NiCr2O7 (space group P-1) by ML-r2SCAN+U -> G 21.1 GPa
ordered CaLaCuSn0.4Ge0.6 (space group R3m) by ML-DFT-r2SCAN -> G 29.8 GPa